Estimated by a model fitted to DFT

GeO2 [P3_121], interstitial N (N_i) diffusion, α-quartz, singly positive / ML-estimated HSE / migration barrier 1.61 eV
HfZrO4 [Pc], Be on Hf's site next to Ga on Hf's site, an ordered alloy / ML-HSE / binding energy E_b (energy released on pairing) for Fermi level at the host's own trapped hole's level 1.03 eV
GaInO4Zn [P2/m], V_In-S_O, modeled as an ordered alloy / ML-predicted HSE (remark: shallow levels aren't counted) / (3+/2+) defect level above the top of the valence band 1.33 eV
MgO [Fm-3m], Ni_i-Se_O / estimated HSE / binding energy E_b (energy released on pairing) for E_F = E_v + E_g/2 0.33 eV
m-HfO2, Nb_Hf-In_Hf / surrogate HSE / binding energy E_b (energy released on pairing) for In_Hf (q = -1) + Nb_Hf (q = 0) → (In_Hf–Nb_Hf) (q = -1) 0.07 eV
4H-SiC [P63mc], Cl on C's site next to Cl on Si's site / ML-HSE (remark: shallow levels aren't counted) / (4+/3+) defect level above the top of the valence band 0.34 eV
cubic cerium dioxide, cerium-site copper neighboring cerium-site aluminum / ML-HSE (remark: shallow levels aren't counted) / (0/1−) defect level above the top of the valence band 1.04 eV
quartz (O2Si) [P3_221], O_i-C_O / ML-HSE / binding energy E_b (energy released on pairing) for neutral defects 4.55 eV